Al$_{0.0625}$Ga$_{0.9375}$As$_{0.3125}$P$_{0.6875}$/GaP heterojunction, coherently strained to (110)-oriented GaP
functional: ML-HSE06 + spin-orbit coupling
estimated first layer's gap: 1.82 eV

Rh$_{3}$Fe$_{3}$Ga$_{4}$Nb$_{6}$Ca$_{6}$ (space group P-6m2)
functional: ML-r²SCAN
spin polarisation of current: 3 %

Gd$_{2}$S$_{3}$O$_{12}$ (space group R3), 300 K
functional: ML-r²SCAN
lattice thermal conductivity (c): 0.71 W/(m K)

LaSeBi (space group I4/mmm)
functional: ML-r²SCAN
interband ε2 (1.5 eV): 3.88

AuSn$_{2}$O$_{4}$ (space group Cmce)
functional: ML-r²SCAN
cohesive energy with spin-orbit coupling: 4.22 eV/atom

Tl$_{4}$Sn$_{5}$La (space group P4/mmm)
functional: ML-r²SCAN
elastic constant (C13): 35 GPa

RbFeVO$_{5}$H (space group P-1), 300 K
functional: ML-r2SCAN+U
lattice thermal diffusivity: 1.13 mm²/s

In$_{2}$SO$_{9}$TeH$_{2}$ (space group P2$_{1}$/m)
functional: ML-r2SCAN+rVV10 shifted to the HSE06 gap
birefringence at long wavelengths: 0.067

HfCa$_{2}$O$_{4}$ (space group Pnma), H$_{\mathrm{i}}$ defect, at the chemical potential limit most favorable to the defect
functional: ML-r2SCAN with HSE06 band edges
remark: further charges may be stable
formation energy with Fermi level at valence band top (charge +1): -1.85 eV

Ho2V2C3 (space group C2/m)
functional: ML-r²SCAN
colour CIELAB (L*): 71.2

CrMg$_{2}$SO$_{6}$ (space group R3)
functional: ML-r²SCAN
elastic constant (C44): 79.6 GPa

CaZnS$_{2}$O$_{8}$ (space group C2/m)
functional: ML-r2SCAN shifted to the HSE06 gap
direct absorption at 589 nm: 0.0 per μm

PbK$_{4}$Br$_{6}$ (space group R-3c)
functional: ML-r2SCAN+rVV10 shifted to the HSE06 gap
onset of direct absorption at 10 per μm: 4.82 eV

BiK$_{3}$P$_{2}$S$_{8}$ (space group P2$_{1}$2$_{1}$2$_{1}$)
functional: ML-HSE
estimated least direct gap with spin-orbit coupling: 2.58 eV

Ca$_{8}$Si$_{9}$Sn$_{24}$Ge$_{3}$Te$_{20}$ (space group Amm2)
functional: ML-r2SCAN+rVV10
estimated band gap with spin-orbit coupling: 0.06 eV

Pb4H4BrN2NaO3 (space group C2/c)
functional: ML-r2SCAN + spin-orbit coupling
conduction spin splitting: 0.0 meV

Mn2O(PO4) (space group C2/c)
functional: ML-r²SCAN
magnetisation: 0.080 T

Dy2Hf2PbO9 (space group P212121), (001) surface, from the bulk band edges
functional: ML-HSE
remark: 4f levels left out
electron affinity: 3.99 eV

Ag$_{2}$BaSnS$_{4}$(010)/Ca$_{2}$AsI(0001)
functional: ML-r2SCAN+rVV10
interface dipole: 0.18 eV

Fe$_{6}$V$_{5}$Y$_{3}$Si$_{3}$Ge$_{4}$P$_{3}$ (space group Cm)
functional: ML-r²SCAN
transverse sound speed: 3.70 km/s

NiBiO$_{3}$ (space group R3)
functional: ML-r²SCAN
hole Frohlich coupling: 2.12

La3Ir3Al (space group Cmcm)
functional: ML-r²SCAN
unscreened plasma energy of free electrons: 2.83 eV

NbSrF$_{7}$ (space group P2$_{1}$/m)
functional: ML-r²SCAN
r2SCAN gap without the coupling: 5.27 eV

HfPt6Sn (space group P4/mmm)
functional: ML-r²SCAN
volume: 16.2 Å³/atom

PHf6Al3 (space group P-3m1)
functional: ML-r²SCAN
permittivity at 633 nm (ε2): 19.4

NiS6F5 (space group Cmcm)
functional: ML-r2SCAN+rVV10 and r2SCAN
highest polar longitudinal frequency: 668 cm-1

CaFeNiH2 (space group P63/mmc)
functional: ML-r²SCAN
net magnetic moment: 0.001 μB/atom

SnHgF$_{6}$ (space group Fm-3m), Va$_{\mathrm{F}}$ defect
functional: ML-HSE
remark: further charges may be stable
transition level below conduction band (+1/0): 0.91 eV

In$_{2}$Sr$_{6}$Rb$_{2}$Te$_{5}$Se$_{3}$O$_{2}$ (space group C2/m)
functional: ML-r2SCAN+rVV10 shifted to the HSE06 gap
direct absorption at 589 nm: 0.0 per μm

TiAl$_{3}$(101)/InFeO$_{2}$(01-12) [R-3m]
functional: ML-r2SCAN+rVV10
interface dipole: 0.29 eV

Ag2HgBi4S3 (space group Cmcm)
functional: ML-r²SCAN
bulk over shear modulus: 3.69

ScTaO3 (space group R-3)
functional: ML-r²SCAN
hole mass (along c): 2.81 m_e